Estimated by a model fitted to DFT

{"formula": "rhombohedral PtTe(0001)/orthorhombic YGe3(001) interface", "xc": "surrogate r²SCAN+rVV10", "work of separation [J/m²]": 1.04}
{"formula": "orthorhombic ScGe2(001)/rhombohedral Sr3V2O8(01-12) interface", "xc": "surrogate r²SCAN+rVV10", "remark": "this method failed a lab check: work of separation", "work of separation [J/m²]": 1.08}
{"formula": "tetragonal HfH2(112)/cubic SrTiO3(110) interface", "xc": "surrogate r²SCAN+rVV10", "remark": "this method failed a lab check: work of separation", "work of separation [J/m²]": 1.99}
{"formula": "monoclinic Pd7Se2(10-1)/hexagonal Nb2GaC(0001) interface", "xc": "surrogate r²SCAN+rVV10", "work of separation [J/m²]": 4.54}
{"formula": "Ni2Si(210) covered by Tl(0001)", "xc": "surrogate r²SCAN+rVV10", "remark": "this method has passed no lab check, and failed one on pairs that react", "work of separation [J/m²]": 1.64}
{"formula": "cubic Cs(111)/hexagonal BaAgSb(0001) interface", "xc": "surrogate r²SCAN+rVV10", "remark": "this method failed a lab check: work of separation", "work of separation [J/m²]": 0.52}
{"formula": "cubic PdAs2(110)/cubic ThSe(100) interface", "xc": "surrogate r²SCAN+rVV10", "work of separation [J/m²]": 1.86}
{"formula": "orthorhombic NiSi(001)/tetragonal CoPt(100) interface", "xc": "surrogate r²SCAN+rVV10", "work of separation [J/m²]": 4.4}
{"formula": "orthorhombic ZrGe(010)/tetragonal IrO2(100) interface", "xc": "surrogate r²SCAN+rVV10", "work of separation [J/m²]": 3.95}
{"formula": "tetragonal YSi2(001)/tetragonal Ir3Si(001) interface", "xc": "surrogate r²SCAN+rVV10", "work of separation [J/m²]": 4.68}
{"formula": "orthorhombic SrHfO3(010)/tetragonal AcOCl(001) interface", "xc": "surrogate r²SCAN+rVV10", "work of separation [J/m²]": 0.77}
{"formula": "tetragonal Zr3Te(100)/cubic LiCl(100) interface", "xc": "surrogate r²SCAN+rVV10", "remark": "this method failed a lab check: work of separation", "work of separation [J/m²]": 0.51}